Approximate values from a learned model for materials that may not exist:

| Crystal | Symmetry | Case | Theory | Result |
|---|---|---|---|---|
| Pd4Mn3Zn | I4/mmm | - | ML-r2SCAN | C11 219 GPa |
| YAlGe2 | Cmcm | - | ML-r2SCAN | interband part of Im ε(ω) at a photon energy of 1.5 eV 27.7 |
| YLa2Sn | Cmcm | - | ML-r2SCAN | electronic density of states at the Fermi level N(EF) 0.73 per eV per atom |
| BaSrAl2Pd2Au3 | P-4m2 | - | ML-r2SCAN | interband part of Im ε(ω) at a photon energy of 1 eV 28.9 |
| Al2Pd6SnSr | C2/m | - | ML-r2SCAN | longitudinal elastic wave velocity (vl) 4.20 km s⁻¹ |
| In9As4P2Pb3S2 | C2/m | - | ML-r²SCAN+rVV10 | ρλ 49.1 ×10⁻¹⁶ Ω m² |
| TaAg2Al | P4/mmm | - | ML-r2SCAN | interband part of Im ε(ω) at a photon energy of 5 eV 7.56 |
| Ca2Y2HfAl4Ni4 | P63/mmc | - | ML-r2SCAN | C13 53 GPa |
| HfNBr | Pmmn | - | ML-r²SCAN+rVV10 and r²SCAN | intensity of the strongest IR band 2460 km/mol |
| MgNi5As | P4/mmm | - | ML-r2SCAN | mean sound velocity vm 3.39 km s⁻¹ |
| CoPdPtCu | P4mm | - | ML-r2SCAN | transport spin polarization Pt 45 % |
| Si3O3N2 | Cmcm | T = 300 K | ML-r2SCAN | phonon frequency below which 50% of the heat is carried 111 cm-1 |